{"compound": "CaHg5Zn2S8", "space_group": "P4/mcc", "system": "at 300 K", "method": "ML-r²SCAN", "isotopically pure lattice thermal conductivity [W/(m K)]": 0.7}
{"compound": "cubic Ba4 Ge1 P4", "space_group": "P-43n, #218", "system": "temp. 300 K", "method": "ML-r2SCAN+rVV10", "isotopically pure lattice thermal conductivity [W/(m K)]": 2.1}
{"compound": "monoclinic I1 O12 Sb1 Zn6", "space_group": "C2/c, #15", "system": "temp. 300 K", "method": "ML-r²SCAN", "isotopically pure lattice thermal conductivity [W/(m K)]": 4}
{"compound": "trigonal F4 Na1 Tm1", "space_group": "P3, #143", "system": "temperature: 300", "method": "ML-r²SCAN", "mean lattice thermal conductivity with one isotope of each element at 300 K by the Boltzmann equation in r2SCAN [W/(m K)]": 2.4}
{"compound": "orthorhombic Nb1 Rb3 Se2 Te2", "space_group": "Pnma, #62", "method": "ML-r2SCAN+rVV10", "mean lattice thermal conductivity with one isotope of each element at 300 K by the Boltzmann equation in r2SCAN [W/(m K)]": 0.31}
{"compound": "Te2Si", "space_group": "P2/c", "system": "at 300 K", "method": "ML-r²SCAN", "isotopically pure lattice thermal conductivity [W/(m K)]": 1.3}
{"compound": "orthorhombic Mg4 Te6 Th1", "space_group": "Cmcm, #63", "system": "temperature: 300", "method": "ML-r²SCAN", "mean lattice thermal conductivity with one isotope of each element at 300 K by the Boltzmann equation in r2SCAN [W/(m K)]": 0.9}
{"compound": "tetragonal Ba9 Ga1 In2 N9", "space_group": "I4/mcm, #140", "system": "temp. 300 K", "method": "ML-r2SCAN+rVV10", "isotopically pure lattice thermal conductivity [W/(m K)]": 1.2}
{"compound": "orthorhombic B1 Cu1 S2", "space_group": "Pna21, #33", "method": "ML-r2SCAN+rVV10", "mean lattice thermal conductivity with one isotope of each element at 300 K by the Boltzmann equation in r2SCAN [W/(m K)]": 11}
{"compound": "trigonal Br4 Cd1 O2 Tm2", "space_group": "P-3m1, #164", "method": "ML-r2SCAN+D4", "mean lattice thermal conductivity with one isotope of each element at 300 K by the Boltzmann equation in r2SCAN [W/(m K)]": 6}
{"compound": "Cs9Rb3HfTa3P32", "space_group": "P-1", "system": "at 300 K", "method": "ML-r2SCAN+rVV10", "isotopically pure lattice thermal conductivity [W/(m K)]": 0.4}
{"compound": "triclinic ordered Cs0.5Rb0.5NbO3", "space_group": "P-1, #2", "system": "temperature: 300", "method": "ML-r²SCAN", "mean lattice thermal conductivity with one isotope of each element at 300 K by the Boltzmann equation in r2SCAN [W/(m K)]": 1.0}